* Bi2O3 (space group Pccn), Sn on Bi's site: ML-r2SCAN with HSE06 band edges (remark: further charges may be stable) (0/-) CTL above the VBM 1.76 eV
* monoclinic Mg₂Sn₂As₃P (space group C2), point defect Sb(Sn): ML-r2SCAN+rVV10 with HSE06 band edges (remark: further charges may be stable) (0/-) CTL above the VBM 1.54 eV
* monoclinic C₈H₈O (space group P2₁/c), point defect In(C): ML-hybrid DFT (HSE06) (remark: further charges may be stable) (0/-) CTL above the VBM 2.64 eV
* monoclinic Sc₂Si₂O₇ (space group P2₁/m), point defect Cl(O): ML-hybrid DFT (HSE06) (remark: further charges may be stable) (0/-) CTL above the VBM 5.78 eV
* rhombohedral Na₃Sn₂ClF₆ (space group R-3c), point defect V(Na): ML-r2SCAN with HSE06 band edges (remark: further charges may be stable) (0/-) CTL above the VBM 1.35 eV
* monoclinic Sc₂O₃ (space group C2/m), point defect F(O): ML-r2SCAN with HSE06 band edges (remark: further charges may be stable) (0/-) CTL above the VBM 5.12 eV
* cubic TmPtSb (space group F-43m), point defect Sn(Sb): ML-hybrid DFT (HSE06) (remark: further charges may be stable; 4f levels left out) (0/-) CTL above the VBM 0.01 eV
* orthorhombic Ba₂SiO₄ (space group Fddd), point defect P(Si): ML-r2SCAN with HSE06 band edges (remark: further charges may be stable) (0/-) CTL above the VBM 5.18 eV
* orthorhombic Ag₂SiSe₂S (space group Cmc2₁), point defect V(S): ML-hybrid DFT (HSE06) (remark: further charges may be stable) (0/-) CTL above the VBM 1.33 eV
* orthorhombic TiSn₃O₈ (space group Immm), point defect Al(Sn): ML-r2SCAN with HSE06 band edges (remark: further charges may be stable) (0/-) CTL above the VBM 0.70 eV
* tetragonal Cu₂AlBSe₄ (space group I-4), point defect V(Cu): ML-hybrid DFT (HSE06) (remark: further charges may be stable) (0/-) CTL above the VBM 0.09 eV
* tetragonal BeZnGe₂As₄ (space group I-4), point defect Li(Zn): ML-hybrid DFT (HSE06) (remark: further charges may be stable) (0/-) CTL above the VBM 0.03 eV
* tetragonal Ag₂BeSiSe₄ (space group I-42m), point defect V(Ag): ML-r2SCAN with HSE06 band edges (remark: further charges may be stable) (0/-) CTL above the VBM 0.10 eV
* Sr2YTaO6 (space group P21/c), N on O's site: ML-r2SCAN with HSE06 band edges (remark: further charges may be stable) (0/-) CTL above the VBM 2.16 eV
* tetragonal Al₂BiAs (space group I-42d), point defect Asᵢ: ML-r2SCAN with HSE06 band edges (remark: further charges may be stable) (0/-) CTL above the VBM 0.66 eV
* rhombohedral K₆Be₄O(CO₃)₆ (space group R-3), point defect Al(C): ML-hybrid DFT (HSE06) (remark: further charges may be stable) (0/-) CTL above the VBM 1.80 eV
* SnGa4Sb4Si (space group R3m), Si vacancy: ML-r2SCAN+rVV10 with HSE06 band edges (remark: further charges may be stable) (0/-) CTL above the VBM 0.16 eV
* BaSrAg2Te2F2 (space group P4mm), Sc on Sr's site: ML-DD-RSH-CAM (remark: further charges may be stable) (0/-) CTL above the VBM 2.58 eV
* cubic Ca₃BiN (space group Pm-3m), point defect C(N): ML-r2SCAN with HSE06 band edges (remark: further charges may be stable) (0/-) CTL above the VBM 0.49 eV
* tetragonal MgSnP₂ (space group I-42d), point defect V(P): ML-hybrid DFT (HSE06) (remark: further charges may be stable) (0/-) CTL above the VBM 1.21 eV
* CuBSe2 (space group I-42d), Te on Se's site: ML-r2SCAN with HSE06 band edges (remark: further charges may be stable) (0/-) CTL above the VBM 2.04 eV
* CaYCuTeSe2 (space group Cmcm), N on Te's site: ML-DD-RSH-CAM (remark: further charges may be stable) (0/-) CTL above the VBM 0.15 eV
* orthorhombic Ag₂GeTe₂Se (space group Cmc2₁), point defect V(Ag): ML-DD-RSH-CAM (remark: further charges may be stable) (0/-) CTL above the VBM 0.04 eV
* monoclinic B₄SnSe₇ (space group Pc), point defect Se(B): ML-hybrid DFT (HSE06) (remark: further charges may be stable) (0/-) CTL above the VBM 0.95 eV
* tetragonal ZnAl₂Te₄ (space group I-4), point defect Li(Zn): ML-DD-RSH-CAM (remark: further charges may be stable) (0/-) CTL above the VBM 0.16 eV
* orthorhombic HgPbP₁₄ (space group Pnma), point defect O(P): ML-hybrid DFT (HSE06) (remark: further charges may be stable) (0/-) CTL above the VBM 1.38 eV
* rhombohedral DyOF, point defect N(O): ML-hybrid DFT (HSE06) (remark: further charges may be stable; 4f levels left out) (0/-) CTL above the VBM 2.42 eV
* monoclinic MgAl₂SiN₄ (space group Pm), point defect C(N): ML-hybrid DFT (HSE06) (remark: further charges may be stable) (0/-) CTL above the VBM 1.77 eV
* Hg2P2O7·2H2O (space group P-1), Li on Hg's site: ML-DD-RSH-CAM (remark: further charges may be stable) (0/-) CTL above the VBM 2.16 eV
* tetragonal ZnGeAs₂ (space group I-42d), point defect Li(Zn): ML-r2SCAN with HSE06 band edges (remark: further charges may be stable) (0/-) CTL above the VBM 0.02 eV
* trigonal Se (space group P3₁21), point defect Hᵢ: ML-hybrid DFT (HSE06) (remark: further charges may be stable) (0/-) CTL above the VBM 0.91 eV
* monoclinic ScSbO₄ (space group C2/c), point defect Te(Sb): ML-hybrid DFT (HSE06) (remark: further charges may be stable) (0/-) CTL above the VBM 3.78 eV